Estimated by a model fitted to DFT

formula, theory, remark, work of separation [J/m^2]
Ag(110) on top of Ru5Si3(110), estimated r2SCAN+rVV10, -, 3
VIr3(111) on top of RuTe2(111), estimated r2SCAN+rVV10, this method failed a lab check: work of separation, 2.46
Pm-3n Mo3Ge(111) on P63/mmc CaIn2P2(0001), estimated r2SCAN+rVV10, this method failed a lab check: work of separation, 3.06
ZrRu(100) on top of Ba2ZnO3(001), estimated r2SCAN+rVV10, this method failed a lab check: work of separation, 1.7